Estimates only: a machine-learned model predicted what each named method would give, and no value below is a calculation or measurement. Some random noise has been added.

As for the In-on-Ge substitution and Re occupying one Ge site in adjacent positions in the SiGe, ordered as zinc blende (the real alloy is random) lattice, the pairing energy (isolated neutral defects minus neutral pair, positive if bound) with ML-estimated HSE06 comes out at 0.4 eV.
The attachment energy (one extra neutral interstitial joining a neutral cluster, positive if bound) that ML-estimated HSE06 assigns to the Li interstitial trapped by a single InV defect in Si (Fd-3m) is 1.61 eV.
What does ML-estimated r2SCAN give for the work of separation of Pb(001)/NiSi(111) (MnP structure) with Ti at a dose of 1.4e15 cm^-2 between film and substrate (remark: not checked against measurements)? about 2.17 J/m2.
ML-estimated HSE06 predicts the binding energy (energy released when two neutral defects form a neutral pair) for the Ta interstitial as a nearest neighbour of the Ga-on-Si substitution in SiGe to be 1.75 eV.
For reference, the ML-estimated HSE06 pair binding energy (neutral charge states, negative if unbound) for a pair of adjacent defects in monolayer MoSe2 comprising an adsorbed Al atom and an adsorbed Pd atom is about 1.58 eV.
With exchange and correlation described by ML-estimated HSE06, the pairwise binding energy for β-Ga2O3 containing a single Li interstitial and the Cl_i defect as nearest neighbours (remark: all defects neutral) is about 2.5 eV.
In ML-estimated HSE06, the neutral binding energy (referenced to the two isolated neutral defects, positive if pairing is favoured) associated with an interstitial Pd atom as a nearest neighbour of Bi on the Hf sublattice in HfO2 (Pca21) is 1.6 eV.
Our ML-estimated r2SCAN estimate of the interface segregation energy (lowest-energy interface site minus semiconductor bulk site) for the F interstitial at the ZrGe (FeB type)/Ge(110) interface (remark: an idealized interface) is -1.91 eV.
Turning to Be on the Si sublattice and Ti on the Si sublattice side by side in Si (Fd-3m), the ML-estimated HSE06 pair binding strength (energy by which the neutral pair lies below its separate neutral constituents) amounts to about 1.71 eV.
ML-estimated HSE06 | Si occupying one F site with the Sc_i defect as its nearest neighbour in fluorite CaF2 (remark: all defects neutral) | pair binding energy | about 2.2 eV
Note on the Se-on-S substitution in the first coordination shell of As on the S sublattice in ZnS (F-43m): association energy (energy released on pairing, with all species neutral) with ML-estimated HSE06 is 0.51 eV.
Result for the nearest-neighbour pair of Bi at a site normally held by Al and the Ge-on-Al substitution in AlAs (remark: all defects neutral), ML-estimated HSE06 level, pair binding energy: about 1.00 eV.
For β-Ga2O3 containing a single Cl interstitial and the Si-on-O substitution as nearest neighbours (remark: all defects neutral), we find the ML-estimated HSE06 pairwise binding energy to be 3.2 eV.
Evaluating the solute segregation energy (energy with the dopant at its preferred interface site less that with it in the semiconductor) for a substitutional Zn atom at the amorphous Sc0.6La0.4O1.5/Si(001) interface (remark: an idealized interface; a learned potential made the glass) with ML-estimated r2SCAN gives 0.24 eV.
When interstitial Sc at the interface that Ge(111) forms with Be (remark: an idealized interface) is treated with ML-estimated r2SCAN, the minimum segregation energy (interface minus semiconductor interior, at the most favourable site) is -1.68 eV.
